| Formula | Space group | Case | Method | Ionization energy [eV] |
|---|---|---|---|---|
| Ba3 O1 Sn1(10-13) surface | P63/mmc | - | ML-r2SCAN+rVV10 | 2.3 |
| Ga2Se5 | Pnnm | (010) surface | ML-r2SCAN | 5.7 |
| Bi1 Rh2 S1 Sb1 Se1(1 0 0) surface | P21 | - | ML-r2SCAN+rVV10 | 5.0 |
| Ag1 S1 Se1 Y1(0 0 1) surface | Cmm2 | - | ML-r2SCAN | 5.5 |
| PbIr2Te2Se2 | Pnma | (001) surface | ML-r2SCAN+rVV10 | 4.5 |
| Mn1 Te1(2 1 1) surface | P42/mmc | - | ML-r2SCAN+rVV10 | 5.4 |
| F48 Ge7 Rh1 Sn8(1 1 3) surface | Fmmm | - | ML-r2SCAN | 6.9 |
| scheelite GdAsO4(1 0 3) surface | - | - | ML-r2SCAN | 7.2 |
| Cs4 F12 Mg3 Pb1(0001) surface | R-3m | - | ML-r2SCAN | 5.4 |
| K2 P1 Rb1(3 1 1) surface | Fm-3m | - | ML-r2SCAN | 1.7 |
| Ca3 O6 Sc2(1 1 1) surface | P21/c | - | ML-r2SCAN | 4.9 |
| Au2 Ba1 F8(1 1 6) surface | I422 | - | ML-r2SCAN | 8.2 |